Q: What does an ML model of the study of a defect (r²SCAN, against HSE06's band edges, with one trapped carrier's self-interaction removed) give for an interstitial H atom in Al₃GaO₆ in #148 (remark: further charges may be stable)?
A: The ΔH_f of the defect at E_F = E_VBM + E_g/2 in its most favorable growth limit is 1.69 eV.